Surrogate-model predictions

surrogate r2SCAN+rVV10 predicts that a film of barium orthotitanate (10-1) [P21/c] on ceria (110) [Fm-3m] has a work of separation of 1.18 J/m².

surrogate r2SCAN+rVV10 predicts that R-3m RbLuSe2(0001) on I222 Ag2BaSnS4(010) has a work of separation of 0.35 J/m².

surrogate r2SCAN+rVV10 predicts that a film of Y3Ge4 (001) [Cmcm] on Ti3InN (100) [Pm-3m] has a work of separation of 2.55 J/m².

surrogate r2SCAN+rVV10 predicts that a film of tantalum diboride (0001) [P6/mmm] on MgCu2 (111) [Fd-3m] has a work of separation of 4.2 J/m².

surrogate r2SCAN+rVV10 gives I4/mmm Pr2O2Te(103) on F-43m AlSb(110) a work of separation of 0.77 J/m².

surrogate r2SCAN+rVV10 gives ilmenite-structured zinc metatitanate (10−14) with a strontium (001) overlayer (remark: this method failed a lab check: a work of adhesion's change between two substrates) a work of separation of 1.49 J/m².

surrogate r2SCAN+rVV10 gives a film of Mo3Ge (110) [Pm-3n] on gallium oxide (01-12) [R-3c] (remark: this method failed a lab check: work of separation) a work of separation of 2.6 J/m².

surrogate r2SCAN+rVV10 predicts that a film of BaCu2O2 (001) [I41/amd] on bismuth oxyfluoride (001) [P4/nmm] has a work of separation of 0.71 J/m².

surrogate r2SCAN+rVV10 predicts that a film of tungsten carbide (10-10) [P-6m2] on BaAgP (10-10) [P63/mmc] (remark: this method failed a lab check: work of separation) has a work of separation of 1.22 J/m².

surrogate r2SCAN+rVV10 predicts that a film of neodymium hexaboride (111) [Pm-3m] on neodymium oxide (0001) [P-3m1] (remark: this method failed a lab check: work of separation) has a work of separation of 1.09 J/m².

surrogate r2SCAN+rVV10 gives a film of lanthanum vanadate (001) [P21/c] on ruthenium diantimonide (010) [Pnnm] a work of separation of 0.45 J/m².

surrogate r2SCAN+rVV10 predicts that a film of Sc5Ge3 (0001) [P63/mcm] on LaNi2 (111) [Fd-3m] has a work of separation of 2.54 J/m².

surrogate r2SCAN+rVV10 gives a film of KErS2 (0001) [R-3m] on germanium (111) [Fd-3m] a work of separation of 0.38 J/m².

surrogate r2SCAN+rVV10 predicts that a film of Co2AlSi2 (01-11) [P-3m1] on tin dioxide (101) [P42/mnm] (remark: this method failed a lab check: work of separation) has a work of separation of 2.28 J/m².

surrogate r2SCAN+rVV10 gives a film of LuPd (110) [Pm-3m] on V3S (101) [I-42m] a work of separation of 2.74 J/m².

surrogate r2SCAN+rVV10 gives a film of TmAu (100) [Pm-3m] on iridium trifluoride (10-14) [R-3c] (remark: this method failed a lab check: work of separation) a work of separation of 5.17 J/m².

surrogate r2SCAN+rVV10 predicts that a film of barium zincate (0001) [P3121] on cadmium sulfide (110) [F-43m] has a work of separation of 0.85 J/m².

surrogate r2SCAN+rVV10 gives Fm-3m Ag(110) on I41/amd Mo2N(001) a work of separation of 2.2 J/m².

surrogate r2SCAN+rVV10 gives a film of magnesium oxide (100) [Fm-3m] on lead chloride (100) [Pnma] a work of separation of 0.25 J/m².

surrogate r2SCAN+rVV10 predicts that a film of yttrium sesquicarbide (100) [I-43d] on lead fluorobromide (001) [P4/nmm] (remark: this method failed a lab check: work of separation) has a work of separation of 1.07 J/m².

surrogate r2SCAN+rVV10 predicts that a film of titanium nitride (100) [Fm-3m] on RuGe (100) [P213] (remark: this method failed a lab check: work of separation) has a work of separation of 2.13 J/m².

surrogate r2SCAN+rVV10 predicts that R-3m KErTe2(10-14) on R-3m RbNdSe2(10-14) has a work of separation of 0.89 J/m².

surrogate r2SCAN+rVV10 predicts that a film of Pt2Ge (10-10) [P-62m] on titanium monosilicide (210) [Pnma] has a work of separation of 3.31 J/m².

surrogate r2SCAN+rVV10 gives Fe2P-structured palladium silicide (0001) with a silver (001) overlayer (remark: this method has passed no lab check, and failed one on pairs that react) a work of separation of 2.32 J/m².